# Learned estimates of DFT results for known or invented materials

When monoclinic HfVSi2O7 [Cm] is calculated with ML-r²SCAN+U, the vibrational contribution to the free energy at 200 K is 78.9 meV atom⁻¹.
When H3AsO4 [P21/c] is calculated with ML-r²SCAN+rVV10, the vibrational contribution to the free energy at 200 K is 152.4 meV atom⁻¹.
We ran ML-r2SCAN on orthorhombic Ca2CoP2 [Cmc2_1] and found that its vibrational contribution to the free energy at 200 K is 21.8 meV atom⁻¹.
We ran ML-r²SCAN+U on monoclinic KRbCa2SiGeO8 [C2/c] and found that its vibrational contribution to the free energy at 200 K is 53.5 meV atom⁻¹.
We ran ML-r2SCAN on cubic VGe10 [Fd-3m] and found that its vibrational contribution to the free energy at 200 K is 11.8 meV atom⁻¹.
When rhombohedral Sc6SO12 [R-3] is calculated with ML-r2SCAN, the vibrational contribution to the free energy at 200 K is 71.1 meV atom⁻¹.
We ran ML-r²SCAN+rVV10 on orthorhombic MgSnAsP [I2_12_12_1] and found that its vibrational contribution to the free energy at 200 K is 15.9 meV atom⁻¹.
We ran ML-r²SCAN+U on monoclinic Ca2YPtO6 [P2_1/c] and found that its vibrational contribution to the free energy at 200 K is 47.6 meV atom⁻¹.
We ran ML-r2SCAN on Co2MnS4 [Fd-3m] and found that its vibrational contribution to the free energy at 200 K is 38.4 meV atom⁻¹.
We ran ML-r2SCAN on monoclinic Ag2B2TeS3 [C2] and found that its vibrational contribution to the free energy at 200 K is 28.9 meV atom⁻¹.
When triclinic CF2N4 [P1] is calculated with ML-r²SCAN+rVV10, the vibrational contribution to the free energy at 200 K is 105.6 meV atom⁻¹.
When hexagonal YFe6Ge6 [P6/mmm] is calculated with ML-r2SCAN, the vibrational contribution to the free energy at 200 K is 16.1 meV atom⁻¹.
We ran ML-r²SCAN+rVV10 on Rb2Se [Pnma] and found that its vibrational contribution to the free energy at 200 K is -35.3 meV atom⁻¹.
When monoclinic Cu2Si2AsSb3 [C2] is calculated with ML-r2SCAN, the vibrational contribution to the free energy at 200 K is 7.4 meV atom⁻¹.
When orthorhombic Bi2SnO5 [Cmc2_1] is calculated with ML-r2SCAN, the vibrational contribution to the free energy at 200 K is 36.0 meV atom⁻¹.
We ran ML-r2SCAN on cubic La6Mg23Ge [Fm-3m] and found that its vibrational contribution to the free energy at 200 K is 6.3 meV atom⁻¹.
When tetragonal MgMn2Sn2 [I4/mmm] is calculated with ML-r2SCAN, the vibrational contribution to the free energy at 200 K is -3.9 meV atom⁻¹.
When triclinic RbAlAs2S5 [P1] is calculated with ML-r2SCAN, the vibrational contribution to the free energy at 200 K is 12.5 meV atom⁻¹.
We ran ML-r2SCAN on cubic Mo3Ga [Pm-3n] and found that its vibrational contribution to the free energy at 200 K is 21.0 meV atom⁻¹.
When orthorhombic BaCa3Al8Sn4N16 [Pmmn] is calculated with ML-r2SCAN, the vibrational contribution to the free energy at 200 K is 70.4 meV atom⁻¹.
We ran ML-r2SCAN on hexagonal Ge3PdS6O [P6_3mc] and found that its vibrational contribution to the free energy at 200 K is 27.9 meV atom⁻¹.
We ran ML-r2SCAN on cubic PtOSe [P2_13] and found that its vibrational contribution to the free energy at 200 K is 31.2 meV atom⁻¹.
We ran ML-r²SCAN+rVV10 on CsRbH2SeS [P-6m2] and found that its vibrational contribution to the free energy at 200 K is 46.1 meV atom⁻¹.
We ran ML-r²SCAN+U+rVV10 on monoclinic FrRbCr3F8 [C2] and found that its vibrational contribution to the free energy at 200 K is 20.6 meV atom⁻¹.
We ran ML-r2SCAN on monoclinic Sr2V4Zn2SiO15 [P2_1/c] and found that its vibrational contribution to the free energy at 200 K is 61.2 meV atom⁻¹.
When orthorhombic barium metaniobate [Pbam] is calculated with ML-r2SCAN, the vibrational contribution to the free energy at 200 K is 50.6 meV atom⁻¹.
We ran ML-r2SCAN on trigonal Co2AlCu2 [P-3m1] and found that its vibrational contribution to the free energy at 200 K is 22.4 meV atom⁻¹.
We ran ML-r2SCAN on Hf6MgTa2V2N13 [R-3m] and found that its vibrational contribution to the free energy at 200 K is 57.2 meV atom⁻¹.
We ran ML-r2SCAN on RbVF6 [R-3] and found that its vibrational contribution to the free energy at 200 K is 31.9 meV atom⁻¹.
When tetragonal CuMg30VO32 [P4/mmm] is calculated with ML-r2SCAN, the vibrational contribution to the free energy at 200 K is 68.2 meV atom⁻¹.
When cubic CsScIn7P13 [F-43m] is calculated with ML-r²SCAN+rVV10, the vibrational contribution to the free energy at 200 K is 16.9 meV atom⁻¹.
We ran ML-r2SCAN on monoclinic KNaAu4S3 [Cc] and found that its vibrational contribution to the free energy at 200 K is -11.7 meV atom⁻¹.